Calculated results with some random noise added

compound; space group; system; method; remark; result
baddeleyite-type hafnia; -; Cu at an interstitial site paired with O-site N; approximate HSE; -; (+1/+2) double donor level below the conduction band 3.76 eV
wurtzite ZnO; P63mc; Sn on Zn's site next to a vacancy of O; approximate HSE; Sn_Zn–v_O(+4) may not be converged; (+2/+4) transition level below the conduction band 3.07 eV
hexagonal germania; -; Ge-site Hf paired with Ge-site Hf; approximate HSE; -; (0/+1) donor level below the conduction band 4.86 eV
aluminum nitride; -; Al-site Si paired with Al-site Ga; approximate HSE; -; (−1/+1) transition level below the conduction band 0.26 eV
CuAu-I ordered InGaAs2; P-4m2; Si on In's site next to a vacancy of Ga, an ordered alloy; approximate HSE; "Si_In–v_Ga(0) may not be converged; Si_In–v_Ga can rearrange into a lower defect"; (−1/0) acceptor level below the conduction band 0.45 eV
HZO; Pc, #7; Hf-site Mg paired with O-site C, ordered alloy phase; approximate HSE; -; (−4/−2) transition level below the conduction band 2.25 eV
α-aluminum oxide; -; O-site F paired with Al-site Ca; approximate HSE; -; (0/+1) donor level below the conduction band 7.17 eV
m-zirconium dioxide; -; Zr-site Mg paired with Zr-site Al; approximate HSE; the host may rearrange around Al_Zr–Mg_Zr(-1); (−3/−1) transition level below the conduction band 3.18 eV
zinc-blende SiGe; F-43m; C on Si's site next to a vacancy of Ge, an ordered alloy; approximate HSE; "C_Si–v_Ge(+1) can rearrange into a lower defect; C_Si–v_Ge(0) can rearrange into a lower defect; at or just beyond a band edge in HSE06"; (0/+1) donor level below the conduction band 1.56 eV
zinc telluride; -; Te-site N paired with Zn-site Al; approximate HSE; at or just beyond a band edge in HSE06; (−1/0) acceptor level below the conduction band -0.3 eV
gallium(III) nitride; -; Li at an interstitial site paired with Ga-site Li; approximate HSE; -; (−1/0) acceptor level below the conduction band 2.49 eV
disilicon dinitride oxide; Cmc2_1, #36; N on the O site paired with N-site C; approximate HSE; -; (+1/+2) double donor level below the conduction band 6.7 eV
4H-silicon carbide; -; O at an interstitial site; approximate HSE; -; (−2/0) transition level below the conduction band 0.41 eV
rutile stannic oxide; -; Sn-site Zn; approximate HSE; -; (−2/−1) double acceptor level below the conduction band 1.42 eV